monoclinic Ce1 F6 Hg3 Se2 in C2/m, missing selenium atom | ML-r2SCAN with HSE06 band edges (remark: further charges may be stable) | charge-state transition level (0/-) referenced to the VBM: 1.96 eV
tetragonal Ba1 Ca1 Te4 in P4/nbm, antimony incorporated on the tellurium sublattice | ML-HSE06 (remark: further charges may be stable) | charge-state transition level (0/-) referenced to the VBM: 0.05 eV